# Surrogate-model predictions for real and hypothetical materials

With ML-DFT (r2SCAN), we obtain for NdHo3S6 (P2_1/m) a specific heat at constant volume at 298 K of 0.275 J/(g K).

With ML-DFT (r2SCAN), we obtain for Zr3Ru (Pm-3n) a specific heat at constant volume at 298 K of 0.260 J/(g K).

Calculations on GdIn3(BO3)4 (R32) with ML-r2SCAN+U yield a specific heat at constant volume at 298 K of 0.446 J/(g K).

Calculations on Rb2PtF6 (P-3m1) with ML-DFT (r2SCAN) yield a specific heat at constant volume at 298 K of 0.401 J/(g K).

Calculations on AgCd2GaTe4 (I-42m) with ML-r2SCAN+rVV10 yield a specific heat at constant volume at 298 K of 0.213 J/(g K).

With ML-r2SCAN+rVV10, we obtain for CaLaAsTe (R3m) a specific heat at constant volume at 298 K of 0.253 J/(g K).

With ML-DFT (r2SCAN), we obtain for BiRh3 (R-3m) a specific heat at constant volume at 298 K of 0.184 J/(g K).

Calculations on Li3RuH7 (P4_2/mnm) with ML-DFT (r2SCAN) yield a specific heat at constant volume at 298 K of 0.98 J/(g K).

Calculations on Cs2P4S2O13 (P-42m) with ML-DFT (r2SCAN) yield a specific heat at constant volume at 298 K of 0.513 J/(g K).

With ML-r2SCAN+rVV10, we obtain for Cu2Bi (I4/mmm) a specific heat at constant volume at 298 K of 0.220 J/(g K).

Calculations on BaCdAlF7 (C2/c) with ML-r2SCAN+U yield a specific heat at constant volume at 298 K of 0.509 J/(g K).

Calculations on La2Te3 (Fddd) with ML-r2SCAN+rVV10 yield a specific heat at constant volume at 298 K of 0.186 J/(g K).

With ML-r2SCAN+rVV10, we obtain for CsZnInI4 (P21/m) a specific heat at constant volume at 298 K of 0.210 J/(g K).

With ML-DFT (r2SCAN), we obtain for Li2Al10Ag3Se19 (Aem2) a specific heat at constant volume at 298 K of 0.365 J/(g K).

Calculations on MgHfV2O8 (I-4m2) with ML-DFT (r2SCAN) yield a specific heat at constant volume at 298 K of 0.500 J/(g K).

Calculations on CuTa3S6 (P6_322) with ML-DFT (r2SCAN) yield a specific heat at constant volume at 298 K of 0.277 J/(g K).

Calculations on La2Bi3RhS3 (P2/c) with ML-DFT (r2SCAN) yield a specific heat at constant volume at 298 K of 0.198 J/(g K).

With ML-r2SCAN+U, we obtain for MgCuNiF6 (P-31c) a specific heat at constant volume at 298 K of 0.720 J/(g K).

Calculations on Pa2O5 (Cmcm) with ML-DFT (r2SCAN) yield a specific heat at constant volume at 298 K of 0.266 J/(g K).

Calculations on Ba9Cu2Zn4O14 (C2/m) with ML-DFT (r2SCAN) yield a specific heat at constant volume at 298 K of 0.344 J/(g K).

With ML-DFT (r2SCAN), we obtain for CdAl4As4S (R3m) a specific heat at constant volume at 298 K of 0.402 J/(g K).

With ML-DFT (r2SCAN), we obtain for LaPdMg (P-62m) a specific heat at constant volume at 298 K of 0.268 J/(g K).

Calculations on ordered BaTe0.75S0.25 (Cmmm) with ML-r2SCAN+rVV10 yield a specific heat at constant volume at 298 K of 0.204 J/(g K).

Calculations on LaTiNbO6 (P-31c) with ML-DFT (r2SCAN) yield a specific heat at constant volume at 298 K of 0.459 J/(g K).